compound & symmetry & theory & electron-phonon resistivity at 300 K [μΩ cm] \\
\hline
AlCa & Pnma & ML-DFT (r2SCAN) & 37.5 \\
InCo2Mg & Pmma & ML-DFT-PBEsol & 19.9 \\
ZnLa & Pm-3m & ML-DFT (r2SCAN) & 60 \\
NbCoC2 & Amm2 & ML-DFT (r2SCAN) & 39.4 \\
AlV2Nb & P4/mmm & ML-DFT (r2SCAN) & 44.0 \\
SnGaPd & P4/nmm & ML-DFT (r2SCAN) & 14.8 \\
SrCa21Cu9Si30Au7 & P2_1/m & ML-DFT (r2SCAN) & 52 \\
SnAuBa4 & C2/c & ML-DFT (r2SCAN) & 149 \\